Rough figures, taken from calculations and perturbed at random

1. zinc-blende SiGe in F-43m, C_Si-Ga_Si pair, an ordered alloy: approximate HSE06 (remark: C_Si–Ga_Si(-1) can rearrange into a lower defect; C_Si(0) can rearrange into a lower defect) binding energy at E_F = the conduction band's bottom -0.04 eV
2. HfO2 in Pca21, Mg substituting for Hf with a single Al atom replacing Hf as its nearest neighbour: approximate HSE06 (remark: the host may rearrange around Al_Hf–Mg_Hf(0); the host may rearrange around Mg_Hf(0)) complex binding energy, Al_Hf(0) + Mg_Hf(0) → Al_Hf–Mg_Hf(0) 1.16 eV
3. C in Fd-3m, F atom at an interstitial site with charge -1, diamond-cubic: approximate r2SCAN (remark: r2SCAN's barrier changed by -0.70 eV from the smaller supercell to the larger, so it may not be converged in the cell's size; At the highest saddle the closed shell isn't the lowest electronic state) energy barrier for diffusion (excluding formation) (in all three dimensions) 0.64 eV
4. germanium, Sb on the Ge sublattice paired with As on the Ge sublattice at nearest-neighbour distance: approximate HSE06 binding energy when E_F lies at the valence band's top -0.29 eV
5. BN in F-43m, Br migration by the interstitial mechanism, zinc-blende, charge +1: approximate r2SCAN long-range migration barrier (in all three dimensions) 5.9 eV
6. HfZrO4 in Pc, substitutional Sc on the Hf sublattice next to a V_O vacancy, an ordered alloy: approximate HSE06 neutral binding energy 3.33 eV
7. InGaZnO4 in P2/m, O monovacancy adjacent to the O monovacancy, an ordered alloy: approximate HSE06 (remark: v_O–v_O(+4) may not be converged) binding energy at E_F = the valence band's top -0.4 eV
8. wurtzite AlN, vacancy on the Al sublattice and the Zr_Al substitutional defect side by side: approximate HSE06 (remark: v_Al can rearrange into a lower defect) binding energy for all-neutral constituents 4.32 eV
9. SrTiO3 in I4/mcm, Au atom at an interstitial site in the +3 charge state, tetragonal: approximate r2SCAN (remark: r2SCAN's barrier changed by -0.31 eV from the smaller supercell to the larger, so it may not be converged in the cell's size) energy barrier for diffusion (excluding formation) (in all three dimensions) 3.14 eV
10. hafnon, HfSiO4, first-neighbour pair formed by a vacancy on the O sublattice and the B_Si substitutional defect: approximate HSE06 (remark: B_Si–v_O(-4) has rearranged away from the named sites; some electrons of B_Si–v_O(-4) may be the host's own; B_Si–v_O(-4) may not be converged) transition level above valence band (-1/-4) 6.64 eV
11. baddeleyite (ZrO2), complex of an interstitial F atom and H at an interstitial site at nearest-neighbour separation: approximate HSE06 (remark: F_i–H_i can rearrange into a lower defect; F_i can rearrange into a lower defect) association energy for F_i(-1) + H_i(+1) → F_i–H_i(0) 0.5 eV
12. β-Ga2O3, vacancy of Ga next to interstitial H: approximate HSE06 (remark: v_Ga–H_i(+2) can rearrange into a lower defect; the host may rearrange around v_Ga–H_i(+2); the host may rearrange around v_Ga–H_i(+1); v_Ga–H_i can rearrange into a lower defect) ε(+2/+1) above the valence band maximum 1.12 eV